Calculated results with some random noise added

| crystal | symmetry | system | functional | remark | result |
|---|---|---|---|---|---|
| m-HfO2 | - | O vacancy | approximate HSE06 | - | thermodynamic -1/-2 level above the valence band 6.01 eV |
| rutile SnO2 | - | F on O's site next to interstitial H | approximate HSE06 | - | energy gain upon F_O(+1) + H_i(+1) → F_O–H_i(+2) -0.4 eV |
| β-Si3N4 | - | substitutional C on the Si site next to a vacant Si site | approximate HSE06 | C_Si–v_Si(-4) may not be converged; some electrons of C_Si–v_Si(-6) may be the host's own; C_Si–v_Si(-6) may not be converged; C_Si–v_Si can rearrange into a lower defect | (-4/-6) level measured from the valence band maximum 4.84 eV |
| wurtzite GaN | P63mc | complex of As at a N site and O substituting for N | approximate HSE06 | - | binding energy associated with As_N(0) + O_N(+1) → As_N–O_N(+1) 0.43 eV |
| SiO2 | P3221 | interstitial S diffusion, α-quartz, charge 0 | approximate r2SCAN | - | migration barrier (along [0 0 1]) 0.94 eV |
| w-AlN | - | C replacing a N atom paired with a missing Al atom | approximate HSE06 | C_N–v_Al(+4) can rearrange into a lower defect; C_N–v_Al(+4) may not be converged; C_N–v_Al(+3) can rearrange into a lower defect; C_N–v_Al(+3) may not be converged; C_N–v_Al can rearrange into a lower defect | +4/+3 thermodynamic level (from VBM) 0.55 eV |
| hafnon, HfSiO4 | - | nearest-neighbor pair of the oxygen vacancy and phosphorus at a silicon site | approximate HSE06 | - | transition level above valence band (-1/-3) 5.92 eV |
| 4H-SiC | - | first-neighbour pair formed by the Be-on-Si substitution and the Be_Si substitutional defect | approximate HSE06 | Be_Si–Be_Si can rearrange into a lower defect | energy released by the reaction Be_Si(-1) + Be_Si(-1) → Be_Si–Be_Si(-2) 0.07 eV |
| Hf0.5Zr0.5O2 in hafnia's polar orthorhombic form, with Hf and Zr in alternate (001) planes | - | single Mg atom replacing Hf paired with a single Al atom replacing Hf at nearest-neighbour distance | approximate HSE06 | the host may rearrange around Al_Hf–Mg_Hf(+1); a lower state of Al_Hf–Mg_Hf(+1) may be missing; the host may rearrange around Mg_Hf(+1); a lower state of Mg_Hf(+1) may be missing | binding energy associated with Al_Hf(0) + Mg_Hf(+1) → Al_Hf–Mg_Hf(+1) 1.64 eV |
| sapphire (Al2O3) | - | C_Al-Ga_Al pair | approximate HSE06 | C_Al–Ga_Al(-1) has rearranged away from the named sites; C_Al–Ga_Al(-4) has rearranged away from the named sites; the host may rearrange around C_Al–Ga_Al(-4); C_Al–Ga_Al(-4) may not be converged | position of the -1/-4 level above the VBM 6.04 eV |
| bixbyite In2O3 | Ia-3 | Si_In-Zn_In pair | approximate HSE06 | - | binding energy with pair and constituents neutral 2.37 eV |
| BeO | P63mc | S_O + V_O complex with charge +2, wurtzite | approximate r2SCAN | - | hopping barrier for long-range diffusion (within the (0 0 1) plane) 2.97 eV |